Learned estimates of DFT results for possibly hypothetical materials (not simulated directly).

We ran ML-r2SCAN+rVV10 on C3N2Y6 (C2/m) and found that its estimated band gap is 0.0 eV. When NbSe2(0001) (P63/mmc) on GaSe(0001) (P63/mmc) is calculated with ML-r2SCAN+rVV10 with HSE06 band edges (remark: this method failed a lab check), the electron barrier is 1.8 eV.